# Values estimated by a neural network

[ML-r2SCAN+rVV10] P-1 CaGe2O5(010) on R-3c Al2O3(01-12), fit 2 (remark: this method failed a lab check): W_sep = 1.39 J/m²
[ML-r²SCAN] a-HfSiO4 covered by crystalline tungsten carbide, with 2 O/nm² at the interface (remark: a learned potential made the glass): unrelaxed interfacial separation energy per unit area = 1.53 J/m²
[ML-r2SCAN with HSE06 band edges] NbPt2/diamond(111) interface (remark: this method failed a lab check): Schottky barrier Φn = 4.17 eV
[ML-r2SCAN+rVV10] C13H12Br2N4OZn [#2]: conduction-band effective mass = 6.8 mₑ
[ML-r²SCAN] amorphous SiO2/HfO2 with an oxide layer of 50% Li and 50% W (remark: a learned potential made the glass; this method failed a lab check; the HfO2 is largely crystalline): Vt shift = -0.651 V
[ML-r2SCAN with HSE06 band edges] scandium monosilicide/AlGaN2(0001) interface (remark: this method failed a lab check): Schottky barrier Φn = 0.82 eV
[ML-r²SCAN] a-ZrO2 covered by crystalline scandium, with 7 O/nm² at the interface (remark: a learned potential made the glass; this method failed a lab check): effective gate work function φm,eff = 3.43 eV
[ML-r2SCAN+rVV10] amorphous 65Ta2O5–25Sc2O3–10Y2O3 (mol%) (remark: a learned potential made the glass): volumetric mass density = 6.92 g/cc
[ML-r2SCAN+rVV10] CsSrScBr6 (cesium strontium scandium bromide) [#163]: formation energy from the elements = -2.12 eV per atom
[ML-r²SCAN] amorphous Sb25Ge4Te37S34 (remark: a learned potential made the glass): dielectric constant κ (static) = 28.8
[ML-r2SCAN+rVV10 with HSE06 band edges] P4/mmm TiAlN2(001) [rock salt (100)] on Ia-3 In2O3(100) (remark: this method failed a lab check): Schottky barrier Φn = -0.46 eV
[an ML model of a dielectric-dependent hybrid + spin-orbit coupling] LaGa0.25Y0.75O3–LaAl0.25Sc0.75O3 heterointerface, coherently strained to (001)-oriented Ba0.5Pb0.5Sn0.5Ti0.5O3 (remark: this method failed a lab check): valence band step from LaAl0.25Sc0.75O3 to LaGa0.25Y0.75O3 = -0.04 eV
[ML-r²SCAN] Ba2GaTaO6 [C2/m], at 300 K: lattice thermal conductivity κl in the absence of isotopic disorder = 5.5 W m-1 K-1
[ML-HSE] carbon monoxide [#160], substitutional Ga impurity at the C site (remark: further charges may be stable): (0/−1) thermodynamic transition level above the valence band edge = 2.68 eV
[ML-r2SCAN+U] MnGaTiO6 (manganese gallium titanium oxide) [#102]: predicted energy band gap = 0.00 eV
[ML-DD-RSH-CAM] SrCa3Ti4O12 (strontium calcium titanium oxide) [#6], antisite Ti on the Ca sublattice (remark: further charges may be stable): (0/−1) thermodynamic transition level above the valence band edge = 4.74 eV